Q: What does ML-r²SCAN give for Ra2NpN3 (C2/m)?
A: The spin polarization of the current is 97 %.